ML-r²SCAN+rVV10 gives amorphous Ge67Mg33 oxynitride with 37% N (remark: a learned potential made the glass) a density of 4.3 g/cm³.
ML-r²SCAN+rVV10 predicts that the (10-10) surface of GaGeAs [P-3c1] has a surface energy of 0.9 J/m2.
ML-r²SCAN+rVV10 gives amorphous 38.9Ga2O3·61.1ZnO (remark: a learned potential made the glass) a density of 5.3 g/cm³.
an ML model of a learned potential predicts that amorphous Al0.67Te0.33O1.382N0.188 has a density of 3.8 g/cm³.